Estimates only: a machine-learned model predicted what each named method would give, and no value below is a calculation or measurement. Some random noise has been added.

Note that the estimated DFT-HSE06 complex binding energy for neutral defects (energy released on pairing) for Fe replacing Ge next to Sr replacing Si (Fe_Ge–Sr_Si) in zinc-blende Si0.5Ge0.5 (ordered arrangement of the alloy atoms) is 1.9 eV.
In the case of an extra Ru atom between lattice sites at the Si(110) face beneath a layer of Cu (remark: an idealized interface), the segregation energy (energy change on moving the dopant from inside the semiconductor to its most stable interface site) from estimated DFT-r2SCAN is about -1.9 eV.
Question: For Cu(111) deposited over 7.0e14 Si atoms per square centimetre on Pd₂Si(101̄1) (Fe2P type) (remark: not checked against measurements), what is the interfacial work of separation (both surfaces relaxed, impurity retained by the one that binds it more strongly) in estimated DFT-r2SCAN? Answer: 2.17 J m⁻².
The estimated DFT-r2SCAN data give the interface segregation energy for the La₅Si₃/Si(100) interface with interstitial Co (remark: an idealized interface) as about -1.87 eV.
Note that the estimated DFT-HSE06 pair binding energy (neutral charge states, negative if unbound) for a pair of adjacent defects in single-layer WS₂ comprising a single C adatom and one O atom adsorbed on the sheet is about 2.9 eV.
Entry for the P_O-Li_In complex in monoclinic IGZO (P2/m, ordered alloy structure): estimated DFT-HSE06 E_bind (neutral pair from neutral constituents, positive if bound) = 3.1 eV.
If you need the separation energy per unit area (after relaxation, impurity kept on the side that minimizes the energy) for a film of Mo(110) on HfO₂(001) (tetragonal zirconia structure) with a sheet density of 4.7e14 O atoms per cm² at the interface (remark: this method failed a lab check: a work of adhesion's change between two substrates), estimated r²SCAN+rVV10 gives 2.3 J m⁻².
Note that the estimated DFT-HSE06 association energy (neutral pair from neutral constituents, positive means attraction) for the complex formed by Be incorporated on the Ti sublattice and an interstitial Li atom in rutile TiO2 (P4_2/mnm, no. 136) is about 3.8 eV.
Question: For a vacancy with two Sb on neighbouring lattice sites in silicon-I after capturing an interstitial F atom, what is the neutral-interstitial binding energy in estimated DFT-HSE06? Answer: 2.7 eV.
Based on estimated DFT-HSE06, the association energy (> 0 is attractive) for neutral defects for the Co-H pair (Co(Si)–H(C)) in zinc-blende silicon carbide is estimated at 2.30 eV.
The estimated DFT-HSE06 number for the binding energy (positive if they attract) (between neutral defects) of the (Re_Si–Zr_i) defect complex in zinc-blende Si0.5Ge0.5 (F-43m, cubic, alloy in an ordered configuration) is about 2.1 eV.
Q: What is the estimated DFT-r2SCAN bulk-to-interface segregation energy for one Al atom in an interstitial position where Mo₂C (ζ-Fe2N type) meets SiGe(100) (remark: an idealized interface)? A: -3.5 eV.
Applied to C on P's site next to C on P's site in zinc-blende GaP (F-43m), estimated DFT-HSE06 gives the E$_{b}$ for neutral pair from neutral constituents (positive means attraction) as -0.3 eV.
Method: estimated DFT-HSE06; property: binding energy (positive if they attract) (between neutral defects); structure: Al_Si-Ca_Si in diamond cubic Si; value: about 1.26 eV.
For the trapping energy (energy released when the neutral cluster binds one more neutral interstitial) for a single Co interstitial held at the dopant-decorated vacancy PV in Si, the estimated DFT-HSE06 value is 4.0 eV.
The estimated DFT-HSE06 number for the binding energy (positive if they attract) (between neutral defects) of a tantalum interstitial neighboring a nickel interstitial (Ta_i–Ni_i) in copper(I) oxide (Cu2O) (Pn-3m, #224) is 1.1 eV.
For the Sr₅Ge₃/Si(110) heterointerface hosting substitutional As on the Si site (remark: an idealized interface), the segregation energy per dopant atom expected from estimated DFT-r2SCAN is -1.8 eV.
For the interface segregation energy (lowest-energy interface site minus semiconductor bulk site) for interstitial O placed at the Ir (fcc)-on-Si(111) interface (remark: an idealized interface), the estimated DFT-r2SCAN value is -0.36 eV.
